NaSbO3/NaTa0.5Sb0.5O3 on KTaO3(001) / an ML model of a dielectric-dependent hybrid + SOC (remark: this method failed a lab check) / Ec(NaTa0.5Sb0.5O3) - Ec(NaSbO3): 2.1 eV
GeMoF6 in R-3 / ML-r²SCAN+U / hole effective mass mp*: 4 m_e
(11-23)-oriented MnGe2 surface in P6/mmm / ML-DFT (r2SCAN) / WF: 4.4 eV
Zr3FeCo8 in P2 / ML-DFT (r2SCAN) / unscreened plasma frequency: 2.5 eV